formula	symmetry	case	method	remark	result
W2FeRh3	P2/c	-	ML-r²SCAN	-	elastic shear modulus 129 GPa
Sc₇ZnN₂	Fm-3m	-	ML-r²SCAN	-	bulk modulus B0 95 GPa
BaGeS₃	P2₁/m	(001)-oriented surface	ML-r2SCAN+rVV10	-	valence band maximum below the vacuum level 5.36 eV
amorphous S38Se62	-	-	ML-r2SCAN+rVV10	a learned potential made the glass	density 3.40 g/cm^3
single-layer PtS₂ contacted by AuIn₂(111)	-	-	ML-r2SCAN+rVV10 with HSE06 band edges	this method failed a lab check	Schottky barrier to the conduction band 0.81 eV
ZrCo contact on AlGaN₂(0001)	-	-	ML-r²SCAN	-	interface energy 0.64 J/m²
Ti-La-B glass (21 at.% La and 18 at.% B, balance Ti)	-	-	ML-r²SCAN	a learned potential made the glass	density 5.14 g/cm^3
C2/c SrAl4O7(001) on Pnnm InS(100), fit 2	-	-	ML-r2SCAN+rVV10	this method failed a lab check	work of separation W_sep 0.92 J/m²
Hg₂ZnS₃	P3m1	substitutional Sc impurity at the Hg site, at the defect's most favorable μ limit	ML-r2SCAN with HSE06 band edges	further charges may be stable	defect formation energy at mid-gap 0.29 eV
MgCo₂Mn₄O₁₂	R-3	-	ML-r2SCAN+U+rVV10	-	me* 2.51 mₑ
Fm-3m Cs2GeF6(110) on P63/mmc MoSe2(0001), fit 2	-	-	ML-r2SCAN+rVV10 with HSE06 band edges	-	barrier height for holes going from Cs₂GeF₆ to MoSe₂ -4.90 eV
LiYGeO₄	C2/c	T/K = 300	ML-r²SCAN	-	lattice thermal conductivity κ_pure of isotopically pure material 5.9 W/(m K)
SrMg₂O₃	Immm	H interstitial defect	an ML model of the study of a defect (r2SCAN, against HSE06's band edges)	further charges may be stable	E_f(defect) at EF = (EV + EC)/2 for the most favorable chemical potentials 1.30 eV
Li₂AgCuS₂	Ibam	-	ML-r²SCAN	-	me* 0.40 mₑ
crystalline Nb₃ZrN₄ in contact with a-ZrO₂, with 7 O/nm² at the interface	-	-	ML-r²SCAN	a learned potential made the glass; this method failed a lab check	effective work function (EWF) 4.73 eV
S-Si-Ga-Sb glass (25 at.% Si, 17 at.% Ga and 15 at.% Sb, balance S)	-	-	ML-r2SCAN+D3	a learned potential made the glass	estimated band gap Eg excluding band-tail states 1.66 eV
BiIrTe	P2₁/c	-	ML-r2SCAN+rVV10	-	estimated bandgap energy 0.15 eV
Ge5Te4S	Imm2	(100) surface, from the bulk band edges	ML-HSE	-	valence band maximum below the vacuum level 4.42 eV
Te₅Pb₂B₈	C2/m	-	ML-r²SCAN	-	heat of formation -0.04 eV per atom
La2Al3Sn3Mo3Pd14	C222	-	ML-HSE	-	estimated bandgap energy 0.00 eV
Pb₃GeO₅	P2₁	-	ML-r²SCAN	-	optical dielectric constant calculated with r2SCAN 4.89
amorphous SiO2/HfO2 with an oxide layer of 75% Ag and 25% P	-	-	ML-r²SCAN	a learned potential made the glass; this method failed a lab check; the HfO2 is largely crystalline	change in threshold voltage -0.903 V
Cu2TiSb	P4/mmm	-	ML-r²SCAN	-	heat of formation -0.17 eV per atom
Cr(110) bonded to molybdenum disilicide-structured WSi₂(001)	-	-	ML-r2SCAN+rVV10	this method failed a lab check	work of separation W_sep 4.22 J/m²
LaZrPt₁₀Au₂	Fmmm	-	ML-r²SCAN	-	bulk modulus B0 199 GPa
Sr₂GeSe₄(010)/In₂Si₂O₇(110)	-	-	ML-r2SCAN+rVV10 with HSE06 band edges	-	barrier height for holes going from Sr₂GeSe₄ to In₂Si₂O₇ 2.64 eV
CuNpH₂(TeH₃)₂	P-1	-	ML-r2SCAN+rVV10	-	hole effective mass 4.6 mₑ
Sr₃BiN(110)/LaFeO₃(100) interface	-	-	ML-r2SCAN+rVV10	this method failed a lab check	work of separation W_sep 1.01 J/m²
Ba₃GaSb₃	Cmce	interstitial Ba, at the defect's most favorable μ limit	ML-r2SCAN+rVV10 with HSE06 band edges	further charges may be stable	defect formation energy at mid-gap 2.48 eV
amorphous Se86Ta8Y6 oxynitride with 9% N	-	-	ML-r²SCAN	a learned potential made the glass	energy of formation (E_form) -1.63 eV per atom
In₀.₁₂₅Al₀.₀₆₂₅Ga₀.₈₁₂₅Sb/InₓAl₁₋ₓSb (x = 0.125) heterojunction, strained to ZnTe (001)	-	-	ML-HSE06 + spin-orbit coupling	this method failed a lab check	barrier height for holes going from In₀.₁₂₅Al₀.₀₆₂₅Ga₀.₈₁₂₅Sb to In₀.₁₂₅Al₀.₈₇₅Sb 0.34 eV
LaAlO₃/LaScO₃ heterojunction, strained to SrZr₀.₅Sn₀.₅O₃ (001)	-	-	an ML model of a dielectric-dependent hybrid + spin-orbit coupling	this method failed a lab check	barrier height for electrons going from LaAlO₃ to LaScO₃ 0.86 eV